Estimated by a model fitted to DFT

| Crystal | Method | Ideal work of separation (W_sep) [J/m2] |
|---|---|---|
| P-6m2 LiPd(10-10) deposited on P-3m1 Ta₂C(0001) | ML-estimated r2SCAN+rVV10 | 4.25 |